Estimated by a model fitted to DFT

| compound | functional | remark | work of separation [J/m2] |
|---|---|---|---|
| bcc Mo(110)/rhombohedral InF$_{3}$(10$\bar{1}$1) interface | estimated r²SCAN+rVV10 | this method failed a lab check: work of separation | 2.2 |
| rhombohedral SbI$_{3}$(01$\bar{1}$2)/tetragonal PtS(112) interface | estimated r²SCAN+rVV10 | - | 0.7 |
| Au(001)/Y-terminated aluminium diboride-structured YB$_{2}$(11$\bar{2}$1) | estimated r²SCAN+rVV10 | this method has passed no lab check, and failed one on pairs that react | 3 |
| L21 Co$_{2}$FeAl(110)/Heusler Co$_{2}$MnGe(110) interface | estimated r²SCAN+rVV10 | - | 5.5 |
| Pm-3m LaB6(111) on Pnma LaYO3(110) | estimated r²SCAN+rVV10 | this method failed a lab check: work of separation | 1.5 |
| tetragonal Pd$_{4}$Se(001)/bcc V(110) interface | estimated r²SCAN+rVV10 | - | 4.9 |
| CuPd(110)/HfO$_{2}$(001) (baddeleyite type) | estimated r²SCAN+rVV10 | this method failed a lab check: a work of adhesion's change between two substrates | 1.4 |
| Pm-3m ScPt(110) on P-43m Cu3TaTe4(110) | estimated r²SCAN+rVV10 | this method failed a lab check: work of separation | 1.2 |